| crystal | space group | method | remark | result |
|---|---|---|---|---|
| amorphous W41Cu17B26Hf16 | - | ML-r²SCAN | a learned potential made the glass | formation energy E$_f$ 0.04 eV per atom |
| monoclinic ZrO$_2$(11-1)/rhombohedral NaHoS$_2$(0001) | - | ML-r²SCAN+rVV10 with HSE06 band edges | 4f levels left out | valence band offset ΔE$_v$ (positive if lower in NaHoS$_2$) -3.46 eV |
| MgGa2Te4 | Cccm | ML-r²SCAN and r²SCAN+rVV10 | - | static dielectric constant κ 13.4 |
| NaOH·H$_2$O | C2/m | ML-r²SCAN+rVV10 | without LO-TO splitting | highest optical phonon frequency at Γ 3731 cm-1 |